Q: What does ML-r2SCAN+rVV10 give for rhombohedral Np3Y4K3Te6O6 in R-3m, rhombohedral?
A: The valence band DOS mass is 4 m0.

Q: What does ML-r2SCAN give for monoclinic Cs2KNbH6N6 in P2_1/c, monoclinic?
A: The valence band DOS mass is 9 m0.

Task: estimate the ML-r2SCAN+rVV10 result for monoclinic KH2PaS4 in P2/m, monoclinic.
Answer: valence band DOS mass 2.4 m0

Q: What does ML-r2SCAN+U give for BaCo(SeO4)2 in P-1?
A: The valence band DOS mass is 8 m0.

Q: What does ML-r2SCAN+rVV10 give for triclinic Ge30H30N2O16Tm2 in P-1, triclinic?
A: The valence band DOS mass is 4 m0.

Q: What does ML-r2SCAN give for tetragonal Ga2Ba2KF11 in I4/mmm, tetragonal?
A: The valence band DOS mass is 15 m0.

Q: What does ML-r2SCAN+U+rVV10 give for monoclinic CrTl3H6 in P2_1/c, monoclinic?
A: The valence band DOS mass is 2.3 m0.

Task: estimate the ML-r2SCAN+rVV10 result for triclinic Sn2VO6B in P-1, triclinic.
Answer: valence band DOS mass 2.7 m0

Task: estimate the ML-r2SCAN result for monoclinic ReZr2Sr4O11 in Cm, monoclinic.
Answer: valence band DOS mass 6 m0

Task: estimate the ML-r2SCAN result for orthorhombic Ir2Ga4MgBa7O19 in Pmma, orthorhombic.
Answer: valence band DOS mass 7 m0

Q: What does ML-r2SCAN give for FrB3PbCl4F8 in P3?
A: The valence band DOS mass is 7 m0.

Q: What does ML-r2SCAN+rVV10 give for monoclinic Sr2K3SbSe6 in C2/m, monoclinic?
A: The valence band DOS mass is 6 m0.

Q: What does ML-r2SCAN+U give for CsMn(CO3)2 in P-1?
A: The valence band DOS mass is 8 m0.

Task: estimate the ML-r2SCAN+U result for cubic MnCaCs2F6 in Fm-3m, cubic.
Answer: valence band DOS mass 20 m0

Task: estimate the ML-r2SCAN result for Na2YMoO4(NbO4) in Ibca.
Answer: valence band DOS mass 9 m0

Task: estimate the ML-r2SCAN+rVV10 result for triclinic C16H14Cl2N4OCa in P-1, triclinic.
Answer: valence band DOS mass 10 m0